Estimated by a model fitted to DFT

[ML-predicted HSE06] polar orthorhombic HfO2, nearest-neighbour pair of W occupying one Hf site and one W atom in place of a host Hf atom (remark: shallow levels aren't counted): thermodynamic charge transition level (-4/-6) from the valence band = 5.55 eV
[ML-HSE06] θ-Al2O3, single F interstitial with the Na_Al substitutional defect as its nearest neighbour: fixed-charge binding energy (q = -1) = 1.5 eV
[ML-estimated HSE06] monoclinic ZrO2 (P21/c), nearest-neighbour configuration of a single F interstitial and a single Li interstitial: binding energy associated with F_i(0) + Li_i(+1) → F_i–Li_i(+1) = 0.43 eV
[ML-predicted HSE06] 3C-SiC, Cl on C's site next to a vacancy of C: binding energy for Cl_C(+1) + v_C(0) + e⁻ → Cl_C–v_C(0) = 1.94 eV
[surrogate HSE06] Si, Cr on interstitial sites in the 0 charge state, diamond-cubic: migration enthalpy = 0.88 eV
[surrogate HSE06] wurtzite GaN, vacancy on the Ga site beside La in place of one Ga atom (remark: shallow levels aren't counted): ε(+1/0) above the valence band maximum = 0.93 eV